C6H6AuNO3S in P2_1/c; ML-r²SCAN + SOC; valence-band linear Rashba/Dresselhaus spin-splitting coefficient 0.0000 eV Å
C4H10HgTe2 in P-42m; ML-r²SCAN + SOC; valence-band linear Rashba/Dresselhaus spin-splitting coefficient 0.1703 eV Å